Surrogate-model predictions

Compound  Theory  Remark  Result
P-3m1 Ge2Sb2Te5(0001) on P21/c XeF3(10-1)  estimated r2SCAN+rVV10  -  ideal work of separation (W_sep) 1.05 J m⁻²
Tl(0001) on LaInO3(001) (orthorhombic perovskite type)  estimated r2SCAN+rVV10  this method failed a lab check: a work of adhesion's change between two substrates  separation work 0.7 J m⁻²
orthorhombic InSbS3(001)/rhombohedral ZnPdF6(01-12) stack  estimated r2SCAN+rVV10  -  ideal work of separation (W_sep) 0.31 J m⁻²
face-centered cubic Ni(100)/A15 Cr3Si(110) stack  estimated r2SCAN+rVV10  -  ideal work of separation (W_sep) 4.87 J m⁻²
hcp Lu(10-10)/trigonal CaMg2As2(0001) stack  estimated r2SCAN+rVV10  this method failed a lab check: work of separation  ideal work of separation (W_sep) 1.66 J m⁻²
Ag(001) on B-terminated ReB2(0001) (rhenium diboride type)  estimated r2SCAN+rVV10  this method has passed no lab check, and failed one on pairs that react  separation work 1.79 J m⁻²
cubic SrPd2(111)/CaCu5-type ThIr5(0001) stack  estimated r2SCAN+rVV10  -  ideal work of separation (W_sep) 3.52 J m⁻²
tetragonal Ta3B2(111)/orthorhombic BaI2(001) stack  estimated r2SCAN+rVV10  this method failed a lab check: work of separation  ideal work of separation (W_sep) 0.97 J m⁻²
P6/mmm LaGa2(0001) on P63/mmc Ta4AlC3(0001)  estimated r2SCAN+rVV10  -  ideal work of separation (W_sep) 3.65 J m⁻²
orthorhombic ScGe2(010)/L12 NbRh3(100) stack  estimated r2SCAN+rVV10  -  ideal work of separation (W_sep) 4.85 J m⁻²
cubic TmAu(100)/L12 Ni3Si(111) stack  estimated r2SCAN+rVV10  -  ideal work of separation (W_sep) 3.49 J m⁻²
cubic ZrIr3(100)/cubic Si(110) stack  estimated r2SCAN+rVV10  this method failed a lab check: work of separation  ideal work of separation (W_sep) 5.87 J m⁻²
rhombohedral Al2O3(01-12)/rhombohedral Ga2O3(01-12) stack  estimated r2SCAN+rVV10  -  ideal work of separation (W_sep) 3.77 J m⁻²
SiC(110) (F-43m)/cubic CeO2(110) stack  estimated r2SCAN+rVV10  -  ideal work of separation (W_sep) 2.05 J m⁻²
P-3m1 Co2AlSi2(11-20) on Pm-3m LaSn3(100)  estimated r2SCAN+rVV10  -  ideal work of separation (W_sep) 2.04 J m⁻²
Cu(001) on ZnWO4(010) (wolframite structure)  estimated r2SCAN+rVV10  this method failed a lab check: a work of adhesion's change between two substrates  separation work 0.92 J m⁻²
hexagonal Ti(10-11)/orthorhombic InGaN2(100) [wurtzite (11-20)] stack  estimated r2SCAN+rVV10  this method failed a lab check: work of separation  ideal work of separation (W_sep) 3.91 J m⁻²
tetragonal TaO2(100)/cubic Ir(110) stack  estimated r2SCAN+rVV10  -  ideal work of separation (W_sep) 2.57 J m⁻²
Fm-3m CaSe(100) on Pm-3m Mg3NF3(100)  estimated r2SCAN+rVV10  -  ideal work of separation (W_sep) 0.96 J m⁻²
orthorhombic NiSi(001)/L10 MnPt(110) stack  estimated r2SCAN+rVV10  -  ideal work of separation (W_sep) 3.39 J m⁻²
trigonal TiSe2(0001)/CsCl-type PrHg(111) stack  estimated r2SCAN+rVV10  -  ideal work of separation (W_sep) 1.59 J m⁻²
cubic YSb(100)/orthorhombic ScAlN2(010) [wurtzite (10-10)] stack  estimated r2SCAN+rVV10  this method failed a lab check: work of separation  ideal work of separation (W_sep) 1.17 J m⁻²
cubic CdS(100)/cubic RbI(100) stack  estimated r2SCAN+rVV10  -  ideal work of separation (W_sep) 0.33 J m⁻²
rhombohedral Bi(0001)/orthorhombic TlF3(101) stack  estimated r2SCAN+rVV10  this method failed a lab check: work of separation  ideal work of separation (W_sep) 1.27 J m⁻²